| Compound | Symmetry | Theory | Predicted E_gap [eV] |
|---|---|---|---|
| LaSi6Ta6 | #44 | ML-r²SCAN | 0.00 |
| La3Ni | P63/mmc | ML-r²SCAN | 0.00 |
| Ni9NbAs2 | #123 | ML-rev-vdW-DF2 | 0.00 |
| Zn12Ge5O24S | #1 | ML-r²SCAN | 2.11 |